Se vacancy in Ni2P2Se6 (space group I-42m) (in the growth that favours it most) was studied in ML-r2SCAN+rVV10 with HSE06 band edges (remark: further charges may be stable), where its formation energy with Fermi level in mid gap equals 1.09 eV.